formula, space group, functional, electron-phonon resistivity at 300 K [micro-ohm cm]
Hf3Ti21Si8, P3m1, ML-DFT-PBEsol, 148
Ca2Pd12Ge7, R-3m, ML-DFT (r2SCAN), 59
YScIn, I4mm, ML-PBEsol with spin–orbit coupling, 53
Sr4Ca3Al9As4Pd4, C2/m, ML-PBEsol with spin–orbit coupling, 49